Properties predicted by machine learning for real and hypothetical materials

## CuGeAsSe in #31
ML-r2SCAN results
predicted band-gap energy: 0.00 eV